Estimated by a model fitted to DFT

Task: estimate the ML-estimated HSE06 result for the nearest-neighbour pair of one Ni atom in an interstitial position and the Te-on-O substitution in monoclinic ZrO2.
Answer: defect-pair binding energy for Te_O(0) + Ni_i(+1) → Te_O–Ni_i(+1) 0.6 eV

Task: estimate the surrogate HSE06 result for the F-on-Se substitution as a nearest neighbour of the As_Se substitutional defect in zinc-blende ZnSe.
Answer: neutral-state association energy 2.53 eV

Task: estimate the surrogate HSE06 result for N substituting for O directly beside a single Re atom replacing Hf in HfO2 in Pca21.
Answer: pair binding energy (N_O(-1) + Re_Hf(-2) → N_O–Re_Hf(-3)) -0.11 eV

Task: estimate the ML-HSE06 result for the N_O-Ni_i pair in α-Al2O3.
Answer: binding energy of the +1 complex 1.86 eV

Q: What does surrogate HSE06 give for a F atom at an interstitial site next to interstitial N in zinc-blende BAs?
A: The complex binding energy for total charge -2 is 0.13 eV.

Task: estimate the estimated HSE06 result for Mo on Al's site next to interstitial Mn in wurtzite AlN.
Answer: binding energy for E_F pinned at the conduction band's bottom 1.65 eV

Q: What does ML-estimated HSE06 give for the N_F-N_F pair in fluorite CaF2 (remark: shallow levels aren't counted)?
A: The ε(+2/+1) referenced to the valence band edge is 2.86 eV.

Q: What does ML-HSE06 give for the Cu_i defect immediately neighbouring an interstitial Li atom in beta-Ga2O3 in C2/m?
A: The stabilization energy of the pair in Cu_i(+1) + Li_i(+1) → Cu_i–Li_i(+2) is -0.11 eV.

Q: What does ML-HSE06 give for one Ti atom in place of a host Zn atom paired with one Si atom in place of a host Zn atom at nearest-neighbour distance in wurtzite ZnO (remark: shallow levels aren't counted)?
A: The +4/+3 level below the conduction band minimum is 1.02 eV.

Task: estimate the estimated HSE06 result for Li on Zr's site next to Sc on Hf's site in HfZrO4 in Pc (an ordered alloy).
Answer: defect-pair binding energy for Li_Zr(-1) + Sc_Hf(-1) → Li_Zr–Sc_Hf(-2) 0.25 eV

Q: What does ML-HSE06 give for N at a C site next to O at a C site in diamond (remark: shallow levels aren't counted)?
A: The ε(0/-1) − E_V is 3.42 eV.

Q: What does ML-HSE06 give for K at an interstitial site as a nearest neighbour of a single Co interstitial in c-Si?
A: The pair binding energy (Co_i(+1) + K_i(+1) → Co_i–K_i(+2)) is -0.21 eV.

Task: estimate the surrogate HSE06 result for a single Be interstitial next to the Nb_W substitutional defect in bulk 2H-WS2 (remark: shallow levels aren't counted).
Answer: E(+1/0) − E_VBM 1.34 eV

Q: What does surrogate HSE06 give for Mg at a site normally held by Si adjacent to F at an interstitial site in 4H-SiC in P63mc?
A: The Fermi-level-dependent binding energy at mid-gap is 0.91 eV.

Q: What does surrogate r2SCAN give for substitutional I on the As sublattice diffusing with a As vacancy [-1] in GaAs (zinc-blende)?
A: The migration energy is 3.1 eV.

Task: estimate the surrogate HSE06 result for Sn atom at an interstitial site carrying total charge +2 in WSe2 in P63/mmc (bulk 2H).
Answer: migration energy 1.54 eV